Rough figures, taken from calculations and perturbed at random

wurtzite AlN [P6₃mc], H interstitial defect neighboring a Mg-on-Al substitution (Hᵢ–Mg_{Al}) by approximate HSE -> binding energy (positive if they attract) (between neutral defects) 4.61 eV
B4 ZnO, vacant O site neighboring a Si-on-Zn substitution (Va_{O}–Si_{Zn}) by approximate HSE -> binding energy (positive if they attract) (between neutral defects) -1.31 eV
β-Si₃N₄, Mg-on-Si substitution neighboring a Mg-on-Si substitution (Mg_{Si}–Mg_{Si}) by approximate HSE (remark: the host may rearrange around Mg_Si–Mg_Si(-1)) -> binding energy (positive if they attract) (Mg_Si(-1) + Mg_Si(0) → Mg_Si–Mg_Si(-1)) 0.92 eV
4H-SiC, N–vacancy pair moving on the Si sublattice, -2 charge state, unpaired electrons: 1 by approximate HSE -> migration barrier (within the (0 0 1) plane) 5.43 eV
zinc-blende InP [F-43m], O on P's site next to P on In's site by approximate HSE -> transition level above valence band (+3/+1) 0.55 eV
diamond-cubic Si, Sn–vacancy pair moving on the Si sublattice, neutral by approximate HSE (remark: In r2SCAN, at the lowest form, the triplet lies only +0.04 eV from the closed shell before it relaxes, and it has a path only in the smaller cell) -> migration barrier (in all three dimensions) 1.41 eV
HfZrO4 [Pc], Sc on Hf's site next to Ta on Hf's site, an ordered alloy by approximate HSE (remark: the host may rearrange around Sc_Hf(+1)) -> binding energy (positive if they attract) (Fermi level at the host's own trapped hole's level) 0.14 eV
Al2O3 [R-3c], Be migration by the interstitial mechanism, corundum, charge +2 by approximate r²SCAN -> migration barrier (in all three dimensions) 1.06 eV
monoclinic HfO₂, Sc-on-Hf substitution neighboring a Lu-on-Hf substitution (Sc_{Hf}–Lu_{Hf}) by approximate HSE -> binding energy (positive if they attract) (Lu_Hf(-1) + Sc_Hf(-1) → Lu_Hf–Sc_Hf(-2)) -0.45 eV
garnet Y₃Al₅O₁₂, Pd hopping between interstitial positions, neutral by approximate r²SCAN -> migration barrier (in all three dimensions) 0.37 eV
sinoite (Si₂N₂O), antisite O on the N sublattice neighboring a C-on-N substitution (O_{N}–C_{N}) by approximate HSE (remark: C_N–O_N(0) has rearranged away from the named sites) -> transition level above valence band (+1/0) 2.1 eV
bulk 2H-WSe₂, Ar hopping between interstitial positions, neutral by approximate HSE (remark: r2SCAN's barrier changed by -0.32 eV from the smaller supercell to the larger, so it may not be converged in the cell's size) -> migration barrier (within the (0 0 1) plane) 1.81 eV
diamond-cubic Ge, F interstitial defect neighboring a substitutional B atom (Fᵢ–B_{Ge}) by approximate HSE -> transition level above valence band (0/-2) 0.67 eV
zinc-blende GaP [F-43m], N on P's site next to a vacancy of P by approximate HSE (remark: N_P–v_P(-3) can rearrange into a lower defect; N_P–v_P can rearrange into a lower defect; v_P(-3) can rearrange into a lower defect; v_P can rearrange into a lower defect; a lower state of v_P(-3) may be missing) -> binding energy (positive if they attract) (Fermi level at the conduction band's bottom) 0.51 eV
2H-WS₂, tungsten–sulfur divacancy (Va_{W}–Va_{S}) by approximate HSE (remark: v_S–v_W(-3) may not be converged; at or just beyond a band edge in HSE06) -> transition level above valence band (-2/-3) 1.64 eV
hafnon (HfSiO₄), Ti-on-Hf substitution neighboring an Al-on-Si substitution (Ti_{Hf}–Al_{Si}) by approximate HSE -> transition level above valence band (-2/-3) 6.48 eV
hexagonal GaN, Be interstitial defect neighboring an Al-on-Ga substitution (Beᵢ–Al_{Ga}) by approximate HSE (remark: at or just beyond a band edge in HSE06) -> transition level above valence band (+2/+1) 3.25 eV
monoclinic InGaZnO₄ [P2/m], H interstitial defect neighboring a F interstitial defect (Hᵢ–Fᵢ), chemically ordered alloy by approximate HSE (remark: F_i can rearrange into a lower defect) -> binding energy (positive if they attract) (F_i(-1) + H_i(+1) → F_i–H_i(0)) 0.9 eV
wurtzite BeO, S–vacancy pair moving on the O sublattice, neutral by approximate HSE (remark: At the highest saddle the closed shell isn't the lowest electronic state) -> migration barrier (within the (0 0 1) plane) 5.18 eV
SnO2 [P42/mnm], Ar migration by the interstitial mechanism, rutile, charge 0 by approximate HSE -> migration barrier (along [0 0 1]) 0.34 eV
β-Ga2O3 [C2/m], Zn on Ga's site next to interstitial Li by approximate HSE -> binding energy (positive if they attract) (Fermi level at mid-gap) 0.88 eV
zinc blende ZnSe, Mn hopping between interstitial positions, +2 charge state, unpaired electrons: 5 by approximate r²SCAN -> migration barrier (in all three dimensions) 1.06 eV
tetragonal SnO, C–vacancy pair moving on the O sublattice, neutral by approximate r²SCAN -> migration barrier (within the (0 0 1) plane) 0.86 eV
tetragonal ZrO₂, B hopping between interstitial positions, +3 charge state by approximate r²SCAN (remark: With this defect the whole of the smaller supercell can distort from the tetragonal structure, and fall in r2SCAN by 0.2 eV) -> migration barrier (within the (0 0 1) plane) 1.59 eV